{"compound": "Ti2Ir2SnS", "space_group": "I-42d", "system": "Ti migration by the vacancy mechanism, charge: 2, path: the easiest", "method": "ML-r2SCAN+rVV10 on a learned potential's paths", "diffusion energy barrier [eV]": 2.1}
{"compound": "ZnInNS", "space_group": "R3m", "system": "Zn migration by the vacancy mechanism, charge: 3, path: the easiest", "method": "ML-r2SCAN on a learned potential's paths", "diffusion energy barrier [eV]": 1.3}
{"compound": "GaSF", "space_group": "P4/nnc, no. 126", "system": "V_Ga migration, ion charge: 3, path: the easiest", "method": "ML-r2SCAN on a learned potential's paths", "diffusion energy barrier [eV]": 0.9}
{"compound": "Au2AsTe", "space_group": "Cm, no. 8", "system": "V_Au migration, path: the easiest", "method": "ML-r2SCAN on a learned potential's paths", "diffusion energy barrier [eV]": 0.7}
{"compound": "ZrSc3", "space_group": "P63/mmc, no. 194", "system": "V_Sc migration, path: the easiest", "method": "ML-r2SCAN on a learned potential's paths", "diffusion energy barrier [eV]": 0.6}
{"compound": "Ba3Mo3S8O4", "space_group": "Pm, no. 6", "system": "V_Ba migration, ion charge: 2, path: the easiest", "method": "ML-r2SCAN on a learned potential's paths", "diffusion energy barrier [eV]": 1.3}
{"compound": "Mg3GaN3", "space_group": "P63/mmc, no. 194", "system": "V_Mg migration, ion charge: 2, path: the easiest", "method": "ML-r2SCAN on a learned potential's paths", "diffusion energy barrier [eV]": 1.1}
{"compound": "strontia", "space_group": "P4/nmm, no. 129", "system": "V_O migration, ion charge: -2, path: the easiest", "method": "ML-r2SCAN+rVV10 on a learned potential's paths", "diffusion energy barrier [eV]": 1.0}
{"compound": "FeNiSb6", "space_group": "C2/m, no. 12", "system": "interstitial Ni diffusion, path: the easiest", "method": "ML-r2SCAN on a learned potential's paths", "diffusion energy barrier [eV]": 1.3}
{"compound": "Ba14Sr2Ca7GeSb16", "space_group": "P-3m1, no. 164", "system": "V_Ca migration, ion charge: 2, path: the easiest", "method": "ML-HSE06 on a learned potential's paths", "diffusion energy barrier [eV]": 1.4}
{"compound": "GeSiTe3", "space_group": "R-3", "system": "Te migration by the interstitial mechanism, path: the easiest", "method": "ML-r2SCAN on a learned potential's paths", "diffusion energy barrier [eV]": 0.4}
{"compound": "Tc3O8", "space_group": "P4, no. 75", "system": "V_O migration, path: the easiest", "method": "ML-r2SCAN on a learned potential's paths", "diffusion energy barrier [eV]": 1.0}
{"compound": "SrZrWO6", "space_group": "P-31c, no. 163", "system": "interstitial Sr diffusion, ion charge: 2, path: the easiest", "method": "ML-HSE06 on a learned potential's paths", "diffusion energy barrier [eV]": 1.0}
{"compound": "Y5Fe2Cu", "space_group": "I4/mcm, no. 140", "system": "V_Cu migration, path: the easiest", "method": "ML-r2SCAN on a learned potential's paths", "diffusion energy barrier [eV]": 1.3}
{"compound": "YSbO4", "space_group": "I41/amd", "system": "Y migration by the vacancy mechanism, charge: 3, path: the easiest", "method": "ML-HSE06 on a learned potential's paths", "diffusion energy barrier [eV]": 2.6}
{"compound": "cubic lutetia", "system": "V_O migration, ion charge: -2, path: the easiest", "method": "ML-r2SCAN on a learned potential's paths", "diffusion energy barrier [eV]": 1.1}
{"compound": "indium bismuthide", "space_group": "Pm-3m, no. 221", "system": "V_Bi migration, path: the easiest", "method": "ML-HSE06 on a learned potential's paths", "diffusion energy barrier [eV]": 0.3}
{"compound": "Ga2Rh5GeB2", "space_group": "P4/mbm", "system": "Rh migration by the interstitial mechanism, path: the easiest", "method": "ML-r2SCAN on a learned potential's paths", "diffusion energy barrier [eV]": 0.4}
{"compound": "Fe7Ge3", "space_group": "P63mc, no. 186", "system": "V_Fe migration, path: the easiest", "method": "ML-r2SCAN on a learned potential's paths", "diffusion energy barrier [eV]": 0.7}
{"compound": "Mg11Mo12O48", "space_group": "C2/m, no. 12", "system": "V_Mo migration, ion charge: 3, path: the easiest", "method": "ML-r2SCAN on a learned potential's paths", "diffusion energy barrier [eV]": 2.5}
{"compound": "Zr7HfN8", "space_group": "Fm-3m", "system": "N migration by the vacancy mechanism, path: the easiest", "method": "ML-r2SCAN on a learned potential's paths", "diffusion energy barrier [eV]": 3.0}
{"compound": "InBiO3", "space_group": "Pnma, no. 62", "system": "V_O migration, ion charge: -2, path: the easiest", "method": "ML-HSE06 on a learned potential's paths", "diffusion energy barrier [eV]": 0.6}
{"compound": "CrSiTeO8", "space_group": "Cm, no. 8", "system": "interstitial O diffusion, path: the easiest", "method": "ML-r2SCAN on a learned potential's paths", "diffusion energy barrier [eV]": 1.1}
{"compound": "TiRuO4", "space_group": "Cc, no. 9", "system": "V_Ru migration, ion charge: 1, path: the easiest", "method": "ML-HSE06 on a learned potential's paths", "diffusion energy barrier [eV]": 2.4}
{"compound": "magnesium fluoride", "space_group": "Fm-3m, no. 225", "system": "V_F migration, ion charge: -1, path: the easiest", "method": "ML-r2SCAN on a learned potential's paths", "diffusion energy barrier [eV]": 0.4}
{"compound": "Mg5Nb4O15", "space_group": "P-3m1", "system": "O migration by the vacancy mechanism, charge: -2, path: the easiest", "method": "ML-r2SCAN on a learned potential's paths", "diffusion energy barrier [eV]": 0.9}
{"compound": "Ba5NbN5", "space_group": "Pbcm", "system": "Ba migration by the vacancy mechanism, charge: 2, path: the easiest", "method": "ML-r2SCAN on a learned potential's paths", "diffusion energy barrier [eV]": 0.9}
{"compound": "CsScS2", "space_group": "P63/mmc", "system": "S migration by the interstitial mechanism, path: the easiest", "method": "ML-HSE06 on a learned potential's paths", "diffusion energy barrier [eV]": 0.4}
{"compound": "technetium dioxide", "space_group": "P42/mnm, no. 136", "system": "V_O migration, path: the easiest", "method": "ML-r2SCAN+U on a learned potential's paths", "diffusion energy barrier [eV]": 1.7}
{"compound": "lanthanum orthotellurate", "space_group": "P321, no. 150", "system": "V_O migration, ion charge: 2, path: the easiest", "method": "ML-r2SCAN on a learned potential's paths", "diffusion energy barrier [eV]": 0.7}
{"compound": "Y2N", "space_group": "R-3m, no. 166", "system": "V_Y migration, path: the easiest", "method": "ML-r2SCAN+rVV10 on a learned potential's paths", "diffusion energy barrier [eV]": 1.4}
{"compound": "Cs3Na15Be6As10", "space_group": "Ia-3, no. 206", "system": "V_Na migration, ion charge: 3, path: the easiest", "method": "ML-HSE06 on a learned potential's paths", "diffusion energy barrier [eV]": 0.4}